Properties predicted by machine learning for real and hypothetical materials:

formula	space group	method	remark	result
AlAs1−xSbx (x = 0.875)/Hg0.125Zn0.6875Cd0.1875S interface, coherently strained to (110)-oriented Ge	-	ML-HSE06 with spin–orbit coupling	this method failed a lab check	hole barrier from the first layer into the second 2.04 eV
C10H10O2S2	#15	ML-r²SCAN	without LO-TO splitting	highest zone-center phonon frequency 3201 cm-1